Learned estimates of DFT results for known or invented materials.

compound & symmetry & method & predicted band gap [eV] \\
\hline
MoInO$_{3}$ & P2$_{1}$/m, monoclinic & ML-DFT-HSE06 & 1.2 \\
NbTaCSe$_{2}$ & P3m1, trigonal & ML-DFT-HSE06 & 0.0 \\
BaSr$_{3}$Sb$_{2}$ & Immm, orthorhombic & ML-DFT-HSE06 & 0.0 \\
Rb$_{2}$B$_{3}$O$_{4}$F$_{3}$ & P2$_{1}$2$_{1}$2$_{1}$, orthorhombic & ML-DFT-HSE06 & 7.5 \\
AlInO$_{2}$ & Pna2$_{1}$, orthorhombic & ML-DD-RSH-CAM with spin-orbit coupling & 2.4 \\
BaH2 & P63/mmc & ML-DFT-HSE06 & 2.5 \\
Mg$_{2}$Ca$_{3}$O$_{5}$ & R$\bar{3}$m, rhombohedral & ML-DFT-HSE06 & 5.8 \\
TaSr$_{3}$F$_{11}$ & Cmc2$_{1}$, orthorhombic & ML-DFT-HSE06 & 7.1 \\
Na$_{4}$K$_{2}$S$_{3}$ & C2/m, monoclinic & ML-DFT-HSE06 & 3.2 \\
Ra$_{2}$SbAg$_{5}$S$_{6}$ & C2/m, monoclinic & ML-DFT-HSE06 & 1.9 \\
K2NiSO5 & I41/a & ML-GW (G0W0@r²SCAN) & 5.4 \\
La3InN & Cm & ML-DFT-HSE06 & 0.0 \\
HfCa$_{5}$N$_{4}$F$_{2}$ & P6$_{3}$/mcm, hexagonal & ML-DFT-HSE06 & 2.5 \\
Na2Ba3UO6 & C2/m & ML-DFT-HSE06 & 0.8 \\
TiSc$_{3}$O$_{6}$ & R3, rhombohedral & ML-DFT-HSE06 & 2.3 \\
La$_{2}$ScK$_{3}$S$_{6}$ & C2/m, monoclinic & ML-DFT-HSE06 & 3.3 \\
NbAgKCsS$_{4}$ & C2/c, monoclinic & ML-DFT-HSE06 & 3.1 \\
NiB$_{32}$As$_{32}$ & P$\bar{4}$3m, cubic & ML-DFT-HSE06 & 1.6 \\
TaBa$_{2}$CoAs$_{4}$ & P1, triclinic & ML-DD-r²SCANH with spin-orbit coupling & 0.6 \\
Ge28H34N4 & P-1 & ML-DFT-HSE06 & 1.7 \\
AsP$_{2}$O$_{7}$ & P1, triclinic & ML-DFT-HSE06 & 4.2 \\
Zr$_{2}$SrO$_{5}$ & P2$_{1}$/c, monoclinic & ML-DD-RSH-CAM & 6.6 \\
Zn$_{3}$HgTe$_{4}$ & Pmn2$_{1}$, orthorhombic & ML-DFT-HSE06 & 1.7 \\
MgGd$_{2}$O$_{4}$ & Cmce, orthorhombic & ML-DD-RSH-CAM with spin-orbit coupling & 6.1 \\
Ti13H22O & P21 & ML-DFT-HSE06 & 0.1 \\
Li$_{5}$BS$_{4}$ & Pmmn, orthorhombic & ML-DFT-HSE06 & 4.1 \\
CuNiCoS4 & Imma & ML-HSE06 with spin-orbit coupling & 0.1 \\
NbPaO$_{4}$ & P2$_{1}$, monoclinic & ML-DFT-HSE06 & 1.0 \\
Ni3Rh3Ge2Si & P-62m & ML-DFT-HSE06 & 0.0 \\
SnCoNiO$_{5}$ & Pna2$_{1}$, orthorhombic & ML-DFT-HSE06 & 1.5 \\
MnNbCsO$_{4}$ & Imma, orthorhombic & ML-DFT-HSE06 & 3.6 \\
C6H4N6 & P21/c & ML-DFT-HSE06 & 3.9 \\